These notes report only estimates from a machine-learned model of what the named methods would give, not calculations or measurements. Some random noise has been added.

For a monovacancy with one Te substituted in its first shell in silicon-I with interstitial chromium attached (remark: all defects neutral), we find the ML-estimated HSE06 hybrid DFT binding energy of the added interstitial to be 2.8 eV.
Based on ML-estimated r2SCAN meta-GGA, the best-site segregation energy for one indium atom in place of a host Si atom at the interface of Sn on Si(100) (remark: an idealized interface) is estimated at about -1.04 eV.
In the case of TiAl(101) deposited over 0.22 ML of chlorine on Ti-terminated Ti5Si3(10-11) (remark: not checked against measurements), the relaxed work of separation (impurity left on the energetically preferred surface) from ML-estimated r2SCAN meta-GGA is 0.96 J m-2.
We consider Ag on Zn's site next to interstitial Li in InGaZnO4 (P2/m, an ordered alloy), for which the ML-estimated HSE06 hybrid DFT pair binding energy for neutral defects (energy released on pairing) is about 3.0 eV.
Estimated E_bind (neutral defects, > 0 is attractive) for the (B(i) + F(O)) complex in A-La2O3 (ML-estimated HSE06 hybrid DFT): 0.59 eV.
ML-estimated r2SCAN meta-GGA predicts the interfacial dopant segregation energy for interstitial chlorine at the a-HfO2/Si3Ge(001) interface (remark: an idealized interface; a learned potential made the glass) to be -4.6 eV.
According to ML-estimated HSE06 hybrid DFT, the total binding energy for a vacancy decorated with two Te and one Zn on adjacent substitutional sites in Ge (remark: all defects neutral) equals 6.3 eV.
The ML-estimated HSE06 hybrid DFT binding energy (positive if they attract) (between neutral defects) for Y on Sr's site next to interstitial Cu in tetragonal SrTiO3 (I4/mcm) is 1.0 eV.
In the ML-estimated r2SCAN meta-GGA description of the oxygen interstitial at the interface between PtGe and Si(100) (remark: an idealized interface), the interface segregation energy (referenced to the dopant inside the semiconductor, negative if the best interface site attracts it) is -0.12 eV.
Within the ML-estimated HSE06 hybrid DFT approximation, the binding energy (positive if they attract) (between neutral defects) for Li on B's site next to interstitial Ti in h-BN (P63/mmc) takes the value 7.1 eV.
Property: bulk-to-interface segregation energy; system: a single magnesium atom replacing Si at the interface that Si(100) forms with VGe2 (remark: an idealized interface); ML-estimated r2SCAN meta-GGA value: about -2.70 eV.
If ML-estimated HSE06 hybrid DFT is used for a Bi substitutional on Sn adjacent to Cl in an interstitial position (Bi_Sn–Cl_i) in rutile tin(IV) oxide (P42/mnm, No. 136), the resulting binding energy of the complex for neutral pair from neutral constituents (energy released on pairing) is 2.0 eV.
For the association energy for neutral pair from neutral constituents (positive = bound) of the Ti–Ag complex (Ti_i–Ag_i) in beta-Ga2O3 (#12), ML-estimated HSE06 hybrid DFT yields about -0.49 eV.
Based on ML-estimated r²SCAN+rVV10, the film-substrate work of separation (including relaxation, with the impurity remaining on the surface where it is more stable) for Pd(111) bonded to polar orthorhombic hafnia-structured ZrO2(110) with 6.7e14 atoms/cm² of manganese in between (remark: this method failed a lab check: a work of adhesion's change between two substrates) is estimated at 2.5 J m-2.
The short answer is that the ML-estimated r2SCAN meta-GGA work of adhesion (energy per area to part the interface into relaxed surfaces, leaving the impurity where the energy is lower) for a layer of In(101) on a substrate of NiSi2(110) with 8.8 atoms/nm² of carbon sandwiched between them (remark: not checked against measurements) is about 0.7 J m-2.
In the ML-estimated HSE06 hybrid DFT description of the Cl–Ti complex (Cl_Sb–Ti_i) in zinc-blende gallium(III) antimonide (F-43m), the binding energy (positive if they attract) (between neutral defects) is 1.3 eV.
